{"formula": "Fm-3m TiN(100) on P63/mmc Na3P(0001), fit 3", "xc": "ML-r2SCAN+rVV10 with HSE06 band edges", "remark": "this method failed a lab check", "Schottky barrier Φn [eV]": 0.01}
{"formula": "a-ZrO₂ with a LaCo overlayer", "xc": "ML-r2SCAN", "remark": "a learned potential made the glass; this method failed a lab check", "effective workfunction Φ_eff [eV]": 3.56}
{"formula": "MnPtO4", "sg": "P2/m", "xc": "ML-r2SCAN+U", "bulk modulus K [GPa]": 233}
{"formula": "Ca3Al22N24", "sg": "P-3m1", "xc": "ML-r2SCAN", "ε_elec from r2SCAN": 4.41}
{"formula": "interface between a-Zr₀.₈Nd₀.₂O₁.₉ and GaN", "xc": "ML-r2SCAN with hybrid band edges", "remark": "a learned potential made the glass; this method failed a lab check; 4f levels left out", "electron injection barrier [eV]": 1.41}
{"formula": "ScPS4", "sg": "I-4", "case": "(100) surface", "xc": "ML-r2SCAN", "VBM depth below vacuum [eV]": 6.67}
{"formula": "LaRh₃SiB", "sg": "Cmcm, orthorhombic", "xc": "ML-r2SCAN", "bulk modulus K [GPa]": 174}
{"formula": "Cd3ZnO4", "sg": "Pmn21", "case": "Fe on Cd's site", "xc": "ML-HSE06", "remark": "further charges may be stable", "(+1/0) charge transition level above the VBM [eV]": 1.20}
{"formula": "CrPuS₃", "sg": "Pnma, orthorhombic", "xc": "ML-r2SCAN", "unscreened plasma frequency [eV]": 0.27}
{"formula": "Pm-3m HfIr3(100) on Fm-3m CaSe(100)", "xc": "ML-r2SCAN+rVV10 with HSE06 band edges", "remark": "this method failed a lab check", "Schottky barrier Φn [eV]": 0.71}
{"formula": "Si₀.₆₂₅Ge₀.₂₅Sn₀.₁₂₅–CdMgS (Cd content 25%) heterointerface, strained to GaAs (110)", "xc": "ML-HSE06+SOC", "remark": "this method failed a lab check", "VBM of Si₀.₆₂₅Ge₀.₂₅Sn₀.₁₂₅ relative to Cd₀.₂₅Mg₀.₇₅S [eV]": 2.39}
{"formula": "SrCaHgAs₂", "sg": "Cmc2₁, orthorhombic", "xc": "ML-r2SCAN+rVV10", "effective mass (holes) [m_0]": 0.35}